orthorhombic GeSe(100)/zircon-type ZrSiO4(100); ML-r2SCAN+rVV10; shortest interfacial contact distance: 2.48 Å
cubic BaSe(100)/orthorhombic TaVO5(100); ML-r2SCAN+rVV10; shortest interfacial contact distance: 2.66 Å